Machine-learning estimates, not calculations

- 4H-SiC, Sc atom occupying a Si lattice site paired with a Cu atom occupying a C lattice site: surrogate HSE06 hybrid DFT pairing energy for p-type limit, EF = Ev (energy cost of separating the pair) 1.65 eV
- BN [F-43m], Ga on B's site next to Hf on B's site: ML-predicted HSE06 hybrid DFT pairing energy for EF = Ev + Eg/2 (energy cost of separating the pair) -0.06 eV
- low quartz (SiO2), C atom occupying an O lattice site paired with a Be atom occupying a Si lattice site: surrogate HSE06 hybrid DFT pairing energy for Be_Si[−] + C_O[0] ⇌ (Be_Si–C_O)[−] (energy cost of separating the pair) 2.56 eV
- CdTe [F-43m], Si migration by the vacancy mechanism, zinc-blende, on Cd's site, paired with a vacancy of Cd, charge -2: ML-r2SCAN meta-GGA migration barrier 1.51 eV
- cubic BAs [No. 216], H interstitial paired with a Na atom occupying a B lattice site: ML-HSE06 hybrid DFT (remark: shallow levels aren't counted) charge-state transition level (0/−) referenced to the VBM 0.6 eV
- beta-Ga2O3 [No. 12], H interstitial paired with a C interstitial: estimated HSE06 hybrid DFT pairing energy for C_i[0] + H_i[+] ⇌ (C_i–H_i)[+] (energy cost of separating the pair) 0.78 eV
- wurtzite GaN [P63mc], Ca on Ga's site next to P on Ga's site: ML-HSE06 hybrid DFT pairing energy for Ca_Ga[−] + P_Ga[2+] ⇌ (Ca_Ga–P_Ga)[+] (energy cost of separating the pair) 1.31 eV
- wurtzite BeO [No. 186], S interstitial migration, 2- charge state: ML-estimated r2SCAN meta-GGA migration barrier 2.35 eV
- zinc-blende SiGe, C interstitial paired with a C atom occupying a Si lattice site, ordered alloy phase: surrogate HSE06 hybrid DFT (remark: shallow levels aren't counted) charge-state transition level (+/0) referenced to the VBM 0.05 eV
- zircon-type HfSiO4 [No. 141], N interstitial migration, 1+ charge state: surrogate r2SCAN meta-GGA migration barrier 1.94 eV
- bixbyite In2O3 [No. 206], Mn interstitial paired with a Si atom occupying an In lattice site: estimated HSE06 hybrid DFT pairing energy for Si_In[+] + Mn_i[0] ⇌ (Si_In–Mn_i)[+] (energy cost of separating the pair) 0.68 eV
- beta-Si3N4 [No. 176], Lu atom occupying a Si lattice site paired with a C atom occupying a Si lattice site: ML-HSE06 hybrid DFT pairing energy for neutral defects (energy cost of separating the pair) 1.51 eV